Estimated by a model fitted to DFT

monoclinic HfO2 in P21/c, Lu on Hf's site next to interstitial Co by surrogate HSE06 hybrid DFT (remark: shallow levels aren't counted) → transition level above valence band (+1/0) 3.04 eV
4H-SiC in P63mc, P on C's site next to Zr on Si's site by ML-HSE06 hybrid DFT → binding energy (positive if they attract) (Fermi level at mid-gap) 0.18 eV